Machine-learning estimates, not calculations

Compound, Theory, Remark, Result
Im-3m Nb(110) on F-43m InAs(100), estimated r2SCAN+rVV10, this method failed a lab check: work of separation, work of separation per unit area 2.78 J m-2
I-42d SiO2(001) on Pnma SrY2O4(001), estimated r2SCAN+rVV10, -, work of separation per unit area 2.06 J m-2
cubic PbSe(100) on a cubic TiNiSn(110) substrate, estimated r2SCAN+rVV10, -, work of separation per unit area 1.5 J m-2
P63/mmc Na3Sb(0001) on P63mc GaN(10-10), estimated r2SCAN+rVV10, -, work of separation per unit area 0.91 J m-2
I41/amd Sn(101) on P42/mnm ZnF2(100), estimated r2SCAN+rVV10, this method failed a lab check: work of separation, work of separation per unit area 0.42 J m-2
cubic Mo₃Ge(100) on a monoclinic BiVO₄(11-1) substrate, estimated r2SCAN+rVV10, this method failed a lab check: work of separation, work of separation per unit area 2.09 J m-2
orthorhombic Ru₂Si(010) on a tetragonal YB₄(100) substrate, estimated r2SCAN+rVV10, -, work of separation per unit area 2.99 J m-2
P63/mmc PtSn(10-11) on Pm-3m PrCd(110), estimated r2SCAN+rVV10, -, work of separation per unit area 2.73 J m-2
cubic Ra(110) on a cubic ZrRu(100) substrate, estimated r2SCAN+rVV10, -, work of separation per unit area 2.03 J m-2
cubic TiW(111) [bcc (111)] on a cubic Ta(111) substrate, estimated r2SCAN+rVV10, -, work of separation per unit area 6.91 J m-2
orthorhombic Zr₂Se(100) on a tetragonal BaO₂(001) substrate, estimated r2SCAN+rVV10, this method failed a lab check: work of separation, work of separation per unit area 2.23 J m-2
cubic CaF₂(110) on a cubic SnTe(110) substrate, estimated r2SCAN+rVV10, -, work of separation per unit area 0.34 J m-2
tetragonal Sn(101) on a hexagonal WC(11-20) substrate, estimated r2SCAN+rVV10, -, work of separation per unit area 2.59 J m-2
tetragonal Ba₃SiO₅(001) on a cubic Cs₂PbCl₆(100) substrate, estimated r2SCAN+rVV10, -, work of separation per unit area 0.42 J m-2
cubic YZn(110) on a monoclinic AlNbO₄(001) substrate, estimated r2SCAN+rVV10, this method failed a lab check: work of separation, work of separation per unit area 1.26 J m-2
cubic MnS(100) on a tetragonal CaHCl(001) substrate, estimated r2SCAN+rVV10, -, work of separation per unit area 0.62 J m-2
TiSi₂(010) [Cmcm] on a tetragonal Cu₂ZnGeSe₄(103) substrate, estimated r2SCAN+rVV10, this method failed a lab check: work of separation, work of separation per unit area 1.71 J m-2
tetragonal Nb₅Se₄(110) on a cubic KI(100) substrate, estimated r2SCAN+rVV10, this method failed a lab check: work of separation, work of separation per unit area 0.35 J m-2
cubic HfW₂(100) on a monoclinic BiO₂(100) substrate, estimated r2SCAN+rVV10, this method failed a lab check: work of separation, work of separation per unit area 6.58 J m-2
rhombohedral RbHoS₂(0001) on a rhombohedral CrGeTe₃(0001) substrate, estimated r2SCAN+rVV10, -, work of separation per unit area 0.24 J m-2
cubic HfB₁₂(100) on a cubic Ir(100) substrate, estimated r2SCAN+rVV10, -, work of separation per unit area 6.26 J m-2
Pm-3n V3Si(100) on Fm-3m Ag(111), estimated r2SCAN+rVV10, -, work of separation per unit area 2.48 J m-2
orthorhombic Si₂N₂O(100) on a monoclinic Cu₂SiS₃(010) substrate, estimated r2SCAN+rVV10, -, work of separation per unit area 1.93 J m-2
cubic Ag(100) on a tetragonal CuAu(101) substrate, estimated r2SCAN+rVV10, -, work of separation per unit area 2.33 J m-2
cubic AlSb(110) on a rhombohedral TlBiS₂(10-14) substrate, estimated r2SCAN+rVV10, -, work of separation per unit area 0.82 J m-2
cubic ScPt₃(100) on a tetragonal AgAlS₂(110) substrate, estimated r2SCAN+rVV10, this method failed a lab check: work of separation, work of separation per unit area 1.81 J m-2
C2/m Ni3Sn4(001) on P6/mmm YCo5(10-10), estimated r2SCAN+rVV10, -, work of separation per unit area 3.1 J m-2
hexagonal Hf(0001) on a cubic CaSe(100) substrate, estimated r2SCAN+rVV10, this method failed a lab check: work of separation, work of separation per unit area 1.12 J m-2
film of La(001) on KTaO₃(110), estimated r2SCAN+rVV10, this method failed a lab check: a work of adhesion's change between two substrates, interface separation energy 1.74 J m-2
tetragonal Nb₄N₅(001) on a cubic YSb(100) substrate, estimated r2SCAN+rVV10, -, work of separation per unit area 1.25 J m-2
cubic ZrMo₂(110) on an orthorhombic GdAlO₃(100) substrate, estimated r2SCAN+rVV10, this method failed a lab check: work of separation, work of separation per unit area 2.46 J m-2
tetragonal NbRu(101) on a cubic PrPt₂(110) substrate, estimated r2SCAN+rVV10, -, work of separation per unit area 3.7 J m-2